# Approximate values from a learned model for known or invented materials (not simulated directly)

TiN(001)/Ta2O5(100) by ML-r²SCAN+rVV10 with HSE06 band edges -> φ_Bn 0.46 eV
Pt(001)/SrF2(111) by ML-r²SCAN+rVV10 with HSE06 band edges -> φ_Bn 4.63 eV